README: all listed values are machine-learned estimates of what the stated method would give and should not be cited as calculations or measurements. Some random noise has been added.

Within the ML-estimated HSE06 approximation, the incremental binding energy (separate cluster and interstitial minus the combined complex, all neutral) for the Ag interstitial bound to the vacancy-centred C4V cluster in silicon takes the value 3.79 eV.
At the ML-estimated HSE06 level, the defect-pair binding energy for a defect pair in SiGe (F-43m) with interstitial Pd next to Zr occupying one Si site (remark: all defects neutral) is about 1.6 eV.
For the Hf interstitial attached to a single As4V defect in Ge (remark: all defects neutral), the ML-estimated HSE06 interstitial trapping energy is 2.1 eV.
We report the ML-estimated r2SCAN+rVV10 work of separation (relaxed separated slabs minus the joined interface, per unit area, with the impurity on its preferred side) for Cu(001) on C-ended tungsten carbide-type WC(0001) with an amount of S equivalent to 0.12 ML between them (remark: this method has passed no lab check, and failed one on pairs that react) as about 3.4 J/m2.
Our ML-estimated HSE06 estimate of the binding energy (cost of moving the two defects far apart, all species neutral) for W on a host lattice site and Cr on a host lattice site in adjacent positions in the silicon lattice is 1.3 eV.
The predicted interface segregation energy for the amorphous Al0.6Nd0.4O1.5/Si(001) heterointerface hosting an extra Zr atom between lattice sites (remark: an idealized interface; a learned potential made the glass), using ML-estimated r2SCAN, is -0.3 eV.
Note that the ML-estimated HSE06 pair binding energy (neutral charge states, negative if unbound) for a single Se atom replacing Ge immediately neighbouring the La_Ge substitutional defect in germanium is 2.3 eV.
The ML-estimated HSE06 number for the pair dissociation energy (energy needed to split the neutral pair into isolated neutral defects) of Be on the W sublattice next to one F atom in place of a host Se atom in bulk 2H-WSe2 is 2.31 eV.
